Estimates, from a fitted model

# ML-estimated lattice parameter a [Å]; ML-estimated shear modulus [GPa]; ML-estimated thermal conductivity [W/(m K)]; ML-estimated hardness [HV]
GaAl$_{4}$Pr (P6/mmm) is 4.957 46.0 25.5 450
Sc$_{1.9}$Ca$_{0.1}$C (R-3m) is 4.520 46.0 6.3 641
Ce$_{0.8}$La$_{0.2}$O$_{1.955}$ (Fm-3m) is 5.651 78 7.0 900
LiSiNi2 (Fm-3m) is 5.624 65 79 370
SrPt4Fe2 (I4/mmm) is 6.121 62 14.5 490
FeCdK$_{2}$C$_{6}$N$_{6}$ (Fm-3m) is 9.68 15.5 1.71 200
B$_{2}$PbInO$_{6}$ (R-3) is 5.175 54 5.1 588
Ba$_{2}$Mn$_{3}$P$_{7}$Pt$_{9}$ (P-6) is 9.41 52 3.53 590
Zr0.4Au0.6Zn2 (Fd-3m) is 7.79 43.5 20.6 410
LiY$_{0.8}$Sr$_{0.2}$Sn$_{4}$ (P-6m2) is 5.592 23.1 13.7 210
Pd$_{2}$Al$_{7}$Ca$_{3}$ (R-3m) is 6.84 46.2 35.4 607
NiTbSeF (P4/nmm) is 3.946 41.1 2.52 430
Ba$_{0.8}$Eu$_{0.2}$Ge$_{3}$Pt (I4mm) is 5.495 37.4 12.9 460
MnSr$_{2}$BrTe$_{3}$ (P4/nmm) is 7.61 15.3 0.78 130
Nd$_{2}$Pd$_{1.17}$Mg$_{1.83}$ (P4/mbm) is 8.75 19.6 10.1 270
Ca2NiC6N6O6 (R-3) is 8.23 21.8 3.05 380
RhKO$_{2}$ (I4$_{1}$/amd) is 3.327 61 8.0 651
TmLiS$_{2}$ (R-3m) is 3.945 34.1 3.17 270
Fe$_{1.3}$Ga$_{1.7}$O$_{4}$ (Fd-3m) is 7.88 68 5.9 1000
CrMnF$_{6}$ (R-3m) is 5.203 29.7 3.09 511
IrTe$_{3}$O$_{8}$ (Ia-3) is 10.82 30.8 2.64 547
Co3Sn0.49In1.51S2 (R-3m) is 5.803 59 2.35 572
Ti$_{0.032}$B$_{1.7}$Mo$_{0.768}$C$_{0.3}$ (P6/mmm) is 3.385 167 32.9 1700
In$_{2}$Tl$_{3}$Br$_{9}$ (R-3c) is 9.67 7.5 0.356 47